Estimates, from a fitted model

For each compound: ML-estimated atomic volume Ω [Å³]; ML-estimated shear modulus G [GPa]
SbH6CO3S4 [P212121] | 14.90, 5.8
B4GdO12Y3 | 11.25, 67
LiPt3Se4 | 19.47, 25.1
RbCa(CO3)(OH) | 13.47, 20.7
GdNaSe4 | 25.4, 18.7
ReTe8Y3 | 29.4, 23.2
AgBi2F8K | 15.36, 21.8
Ge6Ho2O21Tm2Y2 | 13.22, 57
Te7H2BrF4NO | 21.5, 9.3
AlK2NaP2 | 25.4, 15.7
C3F5K3O9Sr4 | 15.32, 23.6
I11Nb6Rb | 34.1, 10.1
As3H5C2SN4Cl4 | 16.60, 5.9
BiGd2Ni6Pt4Y | 16.41, 56
Cd0.91Mg0.09CO3 | 11.29, 35.5
As2Ca2CuO14Te2 | 12.96, 39.4